P-4m2 AlInP2(001) [zincblende (100)] on Fm-3m Ar(100), fit 2 by ML-r2SCAN+rVV10 with HSE06 band edges -> Ev(AlInP2) - Ev(Ar) 5.9 eV
Na13Sr11As12 [I4mm, no. 107] by ML-r2SCAN -> compression modulus 33 GPa
NaLu2CuSe4 [R3m, no. 160], point defect N_{Se}, under the most favorable growth conditions for the defect by ML-r2SCAN+rVV10 with HSE06 band edges (remark: further charges may be stable) -> defect formation energy at mid-gap 1.5 eV
NbS2/1L-MoS2 contact by ML-r2SCAN+rVV10 with HSE06 band edges (remark: this method failed a lab check) -> Schottky barrier height for electrons 1.7 eV
ScPO3S [P1, no. 1] by ML-r2SCAN (remark: without LO-TO splitting) -> highest phonon wavenumber at q = 0 (without LO–TO splitting) 1101 cm-1
Rb2AuI5 [I4mm, no. 107], (100) face by ML-r2SCAN+rVV10 -> ionization potential (IP) 5.9 eV
amorphous Si88Ti12 oxynitride with 12% N by ML-HSE06 (remark: a learned potential made the glass) -> predicted band gap including tail states 3.7 eV
LaMoN3 [C2/c, no. 15], point defect V_{Mo}, under the most favorable growth conditions for the defect by ML-r2SCAN with HSE06 band edges (remark: further charges may be stable) -> defect formation energy at mid-gap 4.6 eV